Estimates, from a fitted model

Sr5P3IO12 is characterized by an ML-estimated volume per atom of 14.06 Å³.